Neural-network predictions for materials that may not exist (not calculations).

## Zr3Cu4Si2 on InAlAs2(110)
ML-r²SCAN with HSE06 band edges results
remark: this method failed a lab check
φ_Bn: 0.40 eV

## ScP on SiGe(110)
ML-r²SCAN with HSE06 band edges results
remark: this method failed a lab check
φ_Bn: 0.64 eV

## RhSn2 contact on ZnO(10-10)
ML-r²SCAN with HSE06 band edges results
remark: this method failed a lab check
φ_Bn: 0.01 eV

## W2B contact on GaN(000-1)
ML-r²SCAN with HSE06 band edges results
remark: this method failed a lab check
φ_Bn: 0.41 eV

## LaRh2 contact on GaAs(001)
ML-r²SCAN with HSE06 band edges results
remark: this method failed a lab check
φ_Bn: 0.39 eV

## NbRh on Si(001)
ML-r²SCAN with HSE06 band edges results
remark: this method failed a lab check
φ_Bn: 0.51 eV

## SrSi contact on Ga2AsSb(110)
ML-r²SCAN with HSE06 band edges results
remark: this method failed a lab check
φ_Bn: 0.04 eV

## TaRh3 contact on Ge(001)
ML-r²SCAN with HSE06 band edges results
remark: this method failed a lab check
φ_Bn: 0.59 eV